Output of a DFT surrogate for possibly hypothetical materials

Q: What does ML-r2SCANh give for monoclinic CdZn2O3 (space group Cc)?
A: The predicted band gap is 1.42 eV.

Task: estimate the ML-r2SCAN+rVV10 result for 2L-GeS (remark: this method failed a lab check).
Answer: work of separation 0.461 J/m²

Task: estimate the ML-HSE result for the (110) surface of NaAg2TaSeS3 (space group Pmn21) (from the bulk band edges).
Answer: ionization energy 5.68 eV

Task: estimate the ML-r²SCAN result for tetragonal YPd6Ga(111) (space group P4/mmm).
Answer: surface energy 1.49 J/m2